# ML estimates for known or invented materials

- Mn2Zn3 [P4/m]: ML-r²SCAN formation energy -0.09 eV/atom